# Output of a DFT surrogate for materials that may not exist

Compound  Functional  Remark  Effective work function [eV]
largely disordered Sc3Ir on amorphous HfO2  ML-DFT (r2SCAN)  a learned potential made the glass; this method failed a lab check  3.42
MnBi₃ on top of amorphous ZrO₂  ML-DFT (r2SCAN)  a learned potential made the glass; this method failed a lab check  4.33
La₃Pb on top of amorphous HfO₂, with 7 O/nm² at the interface  ML-DFT (r2SCAN)  a learned potential made the glass; this method failed a lab check  3.37
crystalline PtRe on top of amorphous ZrO₂, with 7 O/nm² at the interface  ML-DFT (r2SCAN)  a learned potential made the glass; this method failed a lab check  5.69
crystalline NbAlC₂ on top of amorphous Al₂O₃  ML-DFT (r2SCAN)  a learned potential made the glass; this method failed a lab check  3.71
largely disordered PdTi on top of amorphous HfO₂, with 7 O/nm² at the interface  ML-DFT (r2SCAN)  a learned potential made the glass; this method failed a lab check  4.01
crystalline Zr3TiN4 on amorphous HfSiO4 with 2 O/nm² between them  ML-DFT (r2SCAN)  a learned potential made the glass; this method failed a lab check  4.28
crystalline NbGa on top of amorphous HfO₂  ML-DFT (r2SCAN)  a learned potential made the glass; this method failed a lab check  3.95
HfPb on top of amorphous Al₂O₃, with 2 O/nm² at the interface  ML-DFT (r2SCAN)  a learned potential made the glass; this method failed a lab check  3.96
crystalline BePt on amorphous HfO2  ML-DFT (r2SCAN)  a learned potential made the glass; this method failed a lab check  4.35
Zr3Os on amorphous SiO2  ML-DFT (r2SCAN)  a learned potential made the glass; this method failed a lab check  3.55
crystalline Hf3MoN4 on amorphous HfO2  ML-DFT (r2SCAN)  a learned potential made the glass; this method failed a lab check  3.70
VIr on top of amorphous Al₂O₃  ML-DFT (r2SCAN)  a learned potential made the glass; this method failed a lab check  4.32
Al3Hf on amorphous ZrO2 with 4.5 O/nm² between them  ML-DFT (r2SCAN)  a learned potential made the glass; this method failed a lab check  3.60
crystalline Sc3HfN4 on amorphous ZrO2 with 2 O/nm² between them  ML-DFT (r2SCAN)  a learned potential made the glass; this method failed a lab check  3.83
crystalline Hf3Y on amorphous ZrO2  ML-DFT (r2SCAN)  a learned potential made the glass; this method failed a lab check  3.52
MoIr on top of amorphous HfO₂  ML-DFT (r2SCAN)  a learned potential made the glass; this method failed a lab check  4.21
crystalline Ti₃Pt on top of amorphous Al₂O₃, with 7 O/nm² at the interface  ML-DFT (r2SCAN)  a learned potential made the glass; this method failed a lab check  3.98
Sr on top of amorphous SiO₂  ML-DFT (r2SCAN)  a learned potential made the glass; this method failed a lab check  2.86
crystalline HfPd on top of amorphous ZrO₂  ML-DFT (r2SCAN)  a learned potential made the glass; this method failed a lab check  3.63
crystalline Zr₃Tl on top of amorphous HfO₂, with 4.5 O/nm² at the interface  ML-DFT (r2SCAN)  a learned potential made the glass; this method failed a lab check  3.61
crystalline Ti₃YN₄ on top of amorphous ZrO₂  ML-DFT (r2SCAN)  a learned potential made the glass; this method failed a lab check  3.57
Hf₃Ti on top of amorphous ZrO₂, with 7 O/nm² at the interface  ML-DFT (r2SCAN)  a learned potential made the glass; this method failed a lab check  3.56
Zr₃Co on top of amorphous ZrO₂  ML-DFT (r2SCAN)  a learned potential made the glass; this method failed a lab check  3.69